Estimates, from a fitted model

Students should remember that IrAs$_{0.95}$P$_{0.05}$Ga has an ML-estimated fundamental gap of 0.21 eV.

Students should remember that EuHgSiS4 has an ML-estimated fundamental gap of 2.17 eV.

Students should remember that CeHgO$_3$ (cerium mercury oxide) (#62) has an ML-estimated fundamental gap of 2.73 eV.

Students should remember that Fe$_2$GeTe$_{0.04}$Se$_{3.96}$ (#62) has an ML-estimated fundamental gap of 0.08 eV.